ML-r²SCAN gives P in Pt at 500 K a grain boundary segregation free energy of -1.46 eV.
ML-r²SCAN predicts that the Ta(Tc) alloy at 400 K has a grain boundary segregation free energy of -0.23 eV.
ML-r²SCAN predicts that O in Ag at 400 K has a grain boundary segregation free energy of -0.42 eV.
ML-r²SCAN gives the Ru(Se) alloy at 700 K a grain boundary segregation free energy of -1.21 eV.